Crystal, Theory, Remark, Result
AlAs1−xSbx (x = 0.3125)–Zn0.8125Mg0.1875S0.375Te0.625 heterointerface grown on InP(001), ML-HSE06 with spin–orbit coupling, this method failed a lab check, ΔEc (Zn0.8125Mg0.1875S0.375Te0.625 relative to AlAs0.6875Sb0.3125) 0.01 eV
Al0.0625Ga0.9375As0.625P0.375–Al0.625Ga0.375As0.625P0.375 heterointerface grown on AlAs0.6875P0.3125(001), ML-HSE06 with spin–orbit coupling, this method failed a lab check, ΔEc (Al0.625Ga0.375As0.625P0.375 relative to Al0.0625Ga0.9375As0.625P0.375) -0.15 eV
CdS0.625Se0.1875Te0.1875–InAs heterointerface grown on CdS0.125Se0.875(001), ML-HSE06 with spin–orbit coupling, this method failed a lab check, ΔEc (InAs relative to CdS0.625Se0.1875Te0.1875) -0.40 eV
AlAs/In0.1875Al0.8125Sb on InAs(001), ML-HSE06 with spin–orbit coupling, this method failed a lab check, ΔEc (In0.1875Al0.8125Sb relative to AlAs) 0.61 eV